* Zn₃Y₂N₄ (P3̄m1): ML-HSE06 (remark: without LO-TO splitting) highest phonon wavenumber at q = 0 (without LO–TO splitting) 633 cm⁻¹
* CsAg₁₇VSb₅S₂₄ (P1): ML-r2SCAN+rVV10 compression modulus 35 GPa
* HgZnSnO₄ (I4̄), V_{O}⁰, O-rich: ML-r²SCAN defect formation energy 2.2 eV
* ZnS(001)/TaNi₂Ga interface: ML-r²SCAN interface energy E_int 0.9 J m⁻²
* Ba₂GdMgBiO₆ (Fddd), (010) face, from the bulk band edges: ML-r²SCAN valence band maximum below the vacuum level 3.7 eV
* MgTa2Ir3Sb3 (Cc), interstitial Li, in the growth that favours it most: ML-r2SCAN with HSE06 band edges (remark: further charges may be stable) midgap formation energy 1.0 eV
* SrTeGa₂ (Cmcm): ML-r²SCAN modulus of rigidity 22 GPa
* Zn₀.₈₁₂₅Mg₀.₁₈₇₅O–GaN heterointerface, coherently strained to (101̄0)-oriented GaN: ML-HSE06+SOC (remark: this method failed a lab check) conduction band lineup (GaN measured from Mg₀.₁₈₇₅Zn₀.₈₁₂₅O) 0.1 eV
* Rh(111)/1L-SnO contact: ML-r2SCAN+rVV10 with HSE06 band edges (remark: this method failed a lab check) electron Schottky barrier 1.8 eV
* Cs₂TlNpF₈ (I4̄m2): ML-r2SCAN+U E_f -3.2 eV atom⁻¹
* CaMnOSe (Cmc2₁), (010) face, from the bulk band edges: ML-HSE06 valence band maximum below the vacuum level 5.8 eV
* Ti₇W₆O₃₀ (P3): ML-HSE06 estimated band gap 0.4 eV